Machine-learning estimates, not calculations

Ti3AlN(100) [Pm-3m]/VB2(10-12) [P6/mmm] by ML-estimated r2SCAN+rVV10 → work of separation per unit area 4.48 J/m2
Co(111) [Fm-3m]/RbDyS2(10-14) [R-3m] by ML-estimated r2SCAN+rVV10 (remark: this method failed a lab check: work of separation) → work of separation per unit area 1.58 J/m2
Ag(111)/LiCl(110) by ML-estimated r2SCAN+rVV10 (remark: this method failed a lab check: a work of adhesion's change between two substrates) → interface separation energy 0.44 J/m2
MgPd(110) [Pm-3m]/LaH2(110) [Fm-3m] by ML-estimated r2SCAN+rVV10 → work of separation per unit area 1.37 J/m2
YPt2(100) [Fd-3m]/MgAg(100) [Pm-3m] by ML-estimated r2SCAN+rVV10 → work of separation per unit area 2.68 J/m2
P63/mmc Mg(0001) on I-4 Cu2ZnSnSe4(100) by ML-estimated r2SCAN+rVV10 (remark: this method failed a lab check: work of separation) → work of separation per unit area 1.26 J/m2
P-3m1 SiTe2(10-10) on Im-3m Ta(100) by ML-estimated r2SCAN+rVV10 → work of separation per unit area 3.5 J/m2
WTe2(001) [Pmn2_1]/ThN(100) [Fm-3m] by ML-estimated r2SCAN+rVV10 → work of separation per unit area 1.25 J/m2
Ag(111)/VN(110) by ML-estimated r2SCAN+rVV10 (remark: this method has passed no lab check, and failed one on pairs that react) → interface separation energy 1.95 J/m2
VB(010) [Cmcm]/LaPt2(100) [Fd-3m] by ML-estimated r2SCAN+rVV10 → work of separation per unit area 3.53 J/m2
SiC2N4(110) [Pn-3m]/LiC(101) [Immm] by ML-estimated r2SCAN+rVV10 → work of separation per unit area 0.3 J/m2
HfMo2(111) [Fd-3m]/ZrB2(0001) [P6/mmm] by ML-estimated r2SCAN+rVV10 → work of separation per unit area 7.8 J/m2
I4/mmm Ca4P2O(001) on I-4 BAsO4(100) by ML-estimated r2SCAN+rVV10 → work of separation per unit area 1.18 J/m2
Nb5N6(10-12) [P6_3/mcm]/CaF2(111) [Fm-3m] by ML-estimated r2SCAN+rVV10 (remark: this method failed a lab check: work of separation) → work of separation per unit area 0.93 J/m2
LaZn5(0001) [P6/mmm]/Te2O5(001) [P2_1] by ML-estimated r2SCAN+rVV10 (remark: this method failed a lab check: work of separation) → work of separation per unit area 1.36 J/m2
TmIn3(111) [Pm-3m]/ZnGeAs2(101) [I-42d] by ML-estimated r2SCAN+rVV10 (remark: this method failed a lab check: work of separation) → work of separation per unit area 1.13 J/m2